Surrogate-model predictions

Compound  Functional  Remark  Work of separation [J/m²]
α-Ti₃AlC₂(0001)/orthorhombic TiGe₂(111) stack  ML-predicted r2SCAN+rVV10  -  3.67
cubic Ag₃PO₄(100)/zinc-blende ZnTe(100) stack  ML-predicted r2SCAN+rVV10  -  1.1
cubic Fe(111)/trigonal Nd₂O₂Se(0001) stack  ML-predicted r2SCAN+rVV10  this method failed a lab check: work of separation  2.07
cubic SrMg(111)/hexagonal AgCoO₂(0001) stack  ML-predicted r2SCAN+rVV10  this method failed a lab check: work of separation  3.9
cubic DyH₂(111)/zinc-blende AlSb(100) stack  ML-predicted r2SCAN+rVV10  this method failed a lab check: work of separation  1.25
emplectite BiCuS₂(001)/tetragonal Bi₂O₂Se(101) stack  ML-predicted r2SCAN+rVV10  -  0.5
hexagonal Hf(0001)/tetragonal Ba₂ZnN₂(001) stack  ML-predicted r2SCAN+rVV10  this method failed a lab check: work of separation  1.53
Pnma Cr3C2(001) on Pm-3m CoAl(110)  ML-predicted r2SCAN+rVV10  -  4.24
Al(111)/CoSi₂(110)  ML-predicted r2SCAN+rVV10  this method has passed no lab check, and failed one on pairs that react  2.58
cubic PbSe(100)/tetragonal PtS(001) stack  ML-predicted r2SCAN+rVV10  -  0.32
cubic SnTe(110)/cubic RbI(110) stack  ML-predicted r2SCAN+rVV10  -  0.24
TiN(001) on MoSi-ended Mo3Si(001) (A15 structure)  ML-predicted r2SCAN+rVV10  this method has passed no lab check, and failed one on pairs that react  2.25
fcc Au(100)/cubic ScPtSb(110) stack  ML-predicted r2SCAN+rVV10  this method failed a lab check: work of separation  2.25
RuAl(110)/La-terminated La₂SiO₅(010)  ML-predicted r2SCAN+rVV10  this method failed a lab check: a work of adhesion's change between two substrates  1.19
orthorhombic Cu₃Sn(100)/C15 NdPt₂(111) stack  ML-predicted r2SCAN+rVV10  -  2.76
tetragonal ZnSnAs₂(110)/rhombohedral CuAlO₂(011̄2) stack  ML-predicted r2SCAN+rVV10  -  0.69